crystal	symmetry	functional	result
SrGaNbO5	P-1	ML-DFT (r2SCAN)	hole mass 4 m_e
TbLa$_2$O$_4$Br	P4/mmm, No. 123	ML-DFT (r2SCAN)	static dielectric constant 18